# Estimates from a network trained on simulations for known or invented materials

Calculations on CaS<sub>6</sub> (space group Pbca, orthorhombic) with ML-r²SCAN+rVV10 yield a m<sub>e</sub>* of 1.20 m_e.
Calculations on FeCr(BO<sub>3</sub>)<sub>2</sub> (space group R-3, rhombohedral) with ML-r²SCAN+U yield a m<sub>e</sub>* of 8.8 m_e.
Calculations on AgZn<sub>2</sub>InS<sub>4</sub> (space group C2/m, monoclinic) with ML-DFT (r2SCAN) yield a m<sub>e</sub>* of 0.202 m_e.
With ML-r²SCAN+rVV10, we obtain for K3NaAg2Sb2 (space group Amm2) a m<sub>e</sub>* of 0.35 m_e.
With ML-DFT (r2SCAN), we obtain for SrAgScSeO<sub>2</sub> (space group Cmcm, orthorhombic) a m<sub>e</sub>* of 0.64 m_e.
With ML-DFT (r2SCAN), we obtain for V<sub>2</sub>O<sub>5</sub> (vanadium pentoxide) (space group C2, monoclinic) a m<sub>e</sub>* of 2.12 m_e.
With ML-DFT (r2SCAN), we obtain for Cs<sub>5</sub>SiO<sub>4</sub>(OH) (space group C2/m, monoclinic) a m<sub>e</sub>* of 0.47 m_e.
Calculations on KMgH2F (space group P4/mmm) with ML-DFT (r2SCAN) yield a m<sub>e</sub>* of 0.45 m_e.
With ML-DFT (r2SCAN), we obtain for Rb<sub>2</sub>TlSc<sub>3</sub>F<sub>12</sub> (space group R-3m, rhombohedral) a m<sub>e</sub>* of 5.8 m_e.
Calculations on RbPbCrCl6 (space group P-31c) with ML-r²SCAN+rVV10 yield a m<sub>e</sub>* of 21.4 m_e.
Calculations on K<sub>2</sub>ZnCoF<sub>6</sub> (space group P4/mmm, tetragonal) with ML-DFT (r2SCAN) yield a m<sub>e</sub>* of 13.0 m_e.
With ML-DFT (r2SCAN), we obtain for Mg<sub>2</sub>ZrSn(SO<sub>4</sub>)<sub>6</sub> (space group R3, rhombohedral) a m<sub>e</sub>* of 5.2 m_e.
With ML-DFT (r2SCAN), we obtain for TlCr<sub>3</sub>S<sub>5</sub> (space group C2/m, monoclinic) a m<sub>e</sub>* of 2.03 m_e.
Calculations on Cs<sub>3</sub>KLu<sub>4</sub>S<sub>8</sub> (space group Pm, monoclinic) with ML-r²SCAN+rVV10 yield a m<sub>e</sub>* of 0.52 m_e.
Calculations on LiTmO<sub>2</sub> (lithium thulium oxide) (space group I4<sub>1</sub>/amd, tetragonal) with ML-DFT (r2SCAN) yield a m<sub>e</sub>* of 0.46 m_e.
With ML-r²SCAN+U, we obtain for Tl<sub>3</sub>Ni<sub>2</sub>CoF<sub>9</sub> (space group P-3m1, trigonal) a m<sub>e</sub>* of 5.0 m_e.
Calculations on Na2GeS3 (space group Cmc21) with ML-DFT (r2SCAN) yield a m<sub>e</sub>* of 0.85 m_e.
Calculations on CaMg2Al2Se4O16 (space group Amm2) with ML-DFT (r2SCAN) yield a m<sub>e</sub>* of 1.80 m_e.
With ML-DFT (r2SCAN), we obtain for BeSiP<sub>2</sub> (space group Pmc2<sub>1</sub>, orthorhombic) a m<sub>e</sub>* of 0.37 m_e.
Calculations on tetragonal barium yttrium tantalate with ML-DFT (r2SCAN) yield a m<sub>e</sub>* of 0.68 m_e.
Calculations on YNbO<sub>4</sub> (yttrium niobate) (space group P2/c, monoclinic) with ML-DFT (r2SCAN) yield a m<sub>e</sub>* of 2.16 m_e.
Calculations on CuCoTeO<sub>6</sub> (space group C2/m, monoclinic) with ML-r²SCAN+U yield a m<sub>e</sub>* of 5.6 m_e.
Calculations on Y<sub>3</sub>Ga<sub>5</sub>GeO<sub>14</sub> (space group P321, trigonal) with ML-DFT (r2SCAN) yield a m<sub>e</sub>* of 0.40 m_e.
With ML-HSE06 with spin-orbit coupling where it matters, over all directions, we obtain for MgY<sub>2</sub>O<sub>4</sub> (space group Fd-3m, cubic) a m<sub>e</sub>* of 0.52 m_e.
With ML-HSE06+SOC, we obtain for As (arsenic) (space group P-1, triclinic) a m<sub>e</sub>* of 0.38 m_e.
With ML-r²SCAN+rVV10, we obtain for Cs<sub>4</sub>U(SCN)<sub>8</sub> (space group P4/n, tetragonal) a m<sub>e</sub>* of 30 m_e.
Calculations on MnV5Cl12 (space group C2/m) with ML-r²SCAN+U+rVV10 yield a m<sub>e</sub>* of 6.2 m_e.
Calculations on CaBiAlS<sub>4</sub> (space group Cmcm, orthorhombic) with ML-DFT (r2SCAN) yield a m<sub>e</sub>* of 0.47 m_e.
With ML-DFT (r2SCAN), we obtain for AcYK2O4 (space group P2/m, monoclinic) a m<sub>e</sub>* of 0.58 m_e.
Calculations on Sr<sub>3</sub>CaRe<sub>2</sub>N<sub>6</sub> (space group P-3m1, trigonal) with ML-DFT (r2SCAN) yield a m<sub>e</sub>* of 1.39 m_e.
With ML-r²SCAN+rVV10, we obtain for UAc3K3S8 (space group P2/c, monoclinic) a m<sub>e</sub>* of 9.4 m_e.
Calculations on InGa<sub>2</sub>CrS<sub>6</sub> (space group C2/c, monoclinic) with ML-r²SCAN+rVV10 yield a m<sub>e</sub>* of 2.52 m_e.